Surrogate-model predictions

Q: What does surrogate r2SCAN give for W atom at an interstitial site [+4] in zinc-blende ZnS?
A: The migration barrier is 1.58 eV.